Approximate values from a learned model for materials that may not exist (not calculations).

Calculations on fluorine replacing tellurium in SnTe₃ [P4̄2₁m, no. 113] with ML-HSE06 (remark: further charges may be stable) yield a (0/1+) level relative to the valence band maximum of 0.4 eV.
With ML-r2SCAN+rVV10 with HSE06 band edges, we obtain for a Pm3̄m NdHg (100)/F4̄3m CuI (110) Schottky contact (remark: this method failed a lab check; 4f levels left out) an n-SBH of 1.0 eV.
With ML-r2SCAN, we obtain for crystalline Pd3Ti on amorphous HfO2 (remark: a learned potential made the glass; this method failed a lab check) an effective work function (EWF) of 4.3 eV.
With ML-r2SCAN, we obtain for a crystalline Hf₃TaN₄ electrode on HfO₂ (remark: a learned potential made the glass; this method failed a lab check) an effective work function (EWF) of 4.4 eV.
With ML-r2SCAN, we obtain for the neutral boron vacancy in CuB₂Mo₄O₁₆ [P1̄, no. 2] (μ_B at the B-rich limit) an E_form of 9.1 eV.
With ML-r2SCAN with HSE06 band edges, we obtain for a film of RhSi on diamond (100) (remark: this method failed a lab check) an n-SBH of 4.6 eV.
With ML-r2SCAN, we obtain for Pd₁₂Al₂ScLa [R3m, no. 160] a modulus of rigidity of 47 GPa.
Calculations on In₄Mn₅ [I4/mmm, no. 139] with ML-r2SCAN yield a formation energy of 0.0 eV per atom.